Predictions of a model fitted to DFT for materials that may not exist (not first-principles results)

[ML-r²SCAN with HSE06 band edges] film of MgIn on aluminum nitride (000-1) (remark: this method failed a lab check): electron barrier = 1.83 eV
[ML-r²SCAN+rVV10] La3RhSn7 (P-4m2, No. 115): shear modulus = 31.3 GPa
[ML-r2SCAN meta-GGA] LaCd2Ge2 (I4/mmm, No. 139): bulk modulus = 68 GPa
[ML-HSE06 + spin-orbit coupling] interface of In0.5625Al0.4375As0.3125P0.6875 with Hg0.3125Zn0.6875S0.0625Te0.9375 on GaSb(001) (remark: this method failed a lab check): hole barrier from the first layer into the second = -0.33 eV
[ML-r2SCAN meta-GGA] SrAg3GaSe4 (P1, No. 1): bulk modulus = 42.9 GPa
[ML-HSE06 hybrid DFT] C15H18N2O2S (Cc, No. 9): predicted band gap = 4.13 eV
[ML-r²SCAN+rVV10 with HSE06 band edges] BaCaGeS4 (P21/m), As on S's site (remark: further charges may be stable): transition level above valence band (0/-1) = 1.56 eV
[ML-r2SCAN meta-GGA] PdPt2B (P6222): predicted band gap = 0.00 eV